Estimates from a network trained on simulations for possibly hypothetical materials (not calculations).

Calculations on La₂Hf₂O₇ (110) (Fd3̄m) on a CoAl₂O₄ (110) (Fd3̄m) substrate with ML-r2SCAN+rVV10 (remark: this method failed a lab check) yield a work of separation of 1.51 J/m².